Compound; Space group; System; Theory; Remark; Result
Gd₈ScSiTe₃S₃; Cmc2₁, orthorhombic; (100) facet; an ML model of the study of adsorption in HSE06+D4 (starting from r2SCAN's structures); -; H* adsorption energy ΔE_ads (hybrid DFT, HSE06+D4) -0.99 eV
YIn₉W₃O₁₂; Pmmm, orthorhombic; -; ML-DFT-r2SCAN; -; predicted E_gap 0.00 eV
Sm₇Al₅Ga₈Pt₇; Pnma, orthorhombic; -; ML-DFT-r2SCAN; -; G 57 GPa
Sr2Si; Pnma; -; ML-HSEsol; without LO-TO splitting; ω_max(Γ) 235 cm^-1
Y₁₈Th₁₆Mg₆N₃O₅; Pm, monoclinic; -; ML-DFT-r2SCAN; -; G 37.0 GPa
CsK₂NpBi₄O₁₁; I4̄2m, tetragonal; (110) facet; ML-DFT-r2SCAN; -; ionization energy 4.38 eV
Ni₃CdGe₂; P6/mmm, hexagonal; -; ML-DFT-r2SCAN; -; G 62 GPa
Ca₂Mn₃O₈; C2/m, monoclinic; -; ML-DFT-r2SCAN; without LO-TO splitting; ω_max(Γ) 685 cm^-1
amorphous strontium tellurium oxide (Te/(Sr+Te) = 0.44); -; -; ML-DFT-r2SCAN; a learned potential made the glass; predicted electronic gap counting tail states 2.87 eV
EuGa₁₂O₁₉; P6₃mc, hexagonal; -; ML-DFT-r2SCAN; -; predicted E_gap 0.00 eV
1L-BiOI/rhodium(111) interface; -; -; ML-r2SCAN+rVV10 with HSE06 band edges; this method failed a lab check; n-type Schottky barrier -0.41 eV
amorphous Bi81B19 oxynitride with 8% N; -; -; ML-DFT-r2SCAN; a learned potential made the glass; static dielectric constant 24.1
a-Se-As-Ga (34 at.% As and 11 at.% Ga, balance Se); -; -; an ML model of a learned potential; -; mass per unit volume 4.41 g/cm^3
Zn₂Si₂AsP₃; C2, monoclinic; -; ML-DFT-HSE06; -; formation energy per atom -0.37 eV atom⁻¹
Sr2PtCu; Amm2; -; ML-DFT-r2SCAN; -; G 22.1 GPa
LiBaAgGeSe₄; I4̄, tetragonal; -; ML-DFT-r2SCAN; -; valence-band hole effective mass 0.58 m₀
Pnma LaFeO3(110) on F-43m BAs(111)B; -; -; ML-r2SCAN+rVV10 with HSE06 band edges; -; valence band offset (LaFeO₃ relative to BAs) -2.60 eV
Sr0.5Pb0.5Zr0.75Sn0.25O3/Ba0.5Sr0.5ZrO3 on Ba0.5Pb0.5HfO3(001); -; -; an ML model of a dielectric-dependent hybrid+SOC; this method failed a lab check; conduction band offset (Ba₀.₅Sr₀.₅ZrO₃ relative to Sr₀.₅Pb₀.₅Zr₀.₇₅Sn₀.₂₅O₃) 0.07 eV
P63/mmc VP(10-10) on Fm-3m AgH(100); -; -; ML-r2SCAN+rVV10 with HSE06 band edges; this method failed a lab check; n-type Schottky barrier 0.52 eV
CaScMo4; Cmmm; -; ML-DFT-r2SCAN; -; predicted E_gap 0.00 eV
Sr₄SnO₅; I4, tetragonal; -; ML-r2SCAN and r2SCAN+rVV10; -; static k value 24.7
bilayer Nb₂AsTe₄; -; -; ML-r2SCAN+rVV10; this method failed a lab check; separation work 0.370 J m⁻²
Ir in Ti at 800 K; -; -; ML-DFT-r2SCAN; -; free energy change per solute atom on segregation from the bulk to grain boundaries -0.53 eV
titanium disilicide (010) (Cmcm)/barium sulfide (100) interface; -; -; ML-r2SCAN+rVV10 with HSE06 band edges; this method failed a lab check; n-type Schottky barrier 0.43 eV
YNiIn₅; P4/mmm, tetragonal; -; ML-DFT-r2SCAN; -; B_0 71 GPa
CsGdOsBr2Cl10; P21/c; (10-2) surface, from the bulk band edges; ML-DFT-HSE06; -; ionization energy 7.49 eV
BaMgGa₂N₂; P4mm, tetragonal; (100) facet; ML-DFT-r2SCAN; -; E_surf 0.56 J m⁻²
CaGa₂Se₃S; R3̄m, rhombohedral; Ca_Se + Se_Ca antisite pair, charge: 0; ML-r2SCAN+rVV10; -; formation energy of a close antisite pair 4.16 eV
TiAg₃Al₂; P4/mmm, tetragonal; (103) facet; ML-RPBE; -; RPBE ΔE_ads(*C) 2.01 eV
BaV₂TeO₈; P2₁/c, monoclinic; -; ML-DFT-r2SCAN; -; electron effective mass 7.8 m₀
Cu₂ZnGeTe₃S; Cm, monoclinic; aluminum-on-zinc substitution (Al_Zn); ML-r2SCAN+rVV10 with HSE06 band edges; further charges may be stable; E(+1/0) - E_VBM 0.48 eV
CuZn₂GaSe₄; I4̄2m, tetragonal; -; ML-DFT-r2SCAN; -; isotope-pure κ_ph at T = 300 K, averaged over directions (BTE, r2SCAN) 9.8 W/mK